Estimates, from a fitted model

For each compound: ML-estimated lattice constant a [angstroms]; ML-estimated linear coefficient of thermal expansion [10⁻⁶/K]; ML-estimated thermal conductivity [W/mK]; ML-estimated polycrystalline bulk modulus [gigapascals]
B₆Sb₂Rh₂₁ (space group Fm3̄m): 9.49 9.8 11.1 240
Li₀.₉₅Rb₀.₀₅BC₄N₄ (space group P4̄3m): 5.859 20.1 5.4 17
ZrCo4 (space group Fm-3m): 7.57 9.9 16.9 170
intermetallic Lu₁₂Fe₁.₉Pb₃.₁ (space group I4/mmm): 9.03 11.5 1.35 64
Sr₃As₁.₅B₀.₅O₂.₇₆ (space group P6₃/mmc): 5.931 15.1 1.61 53
Y₂CI₂ (space group P3̄m1): 3.892 15.1 2.34 35
Ca0.75Ba0.25Sr2As2 (space group P-3m1): 5.608 16.0 1.48 36
intermetallic Na₂HgSn (space group F4̄3m): 7.27 36.8 0.97 30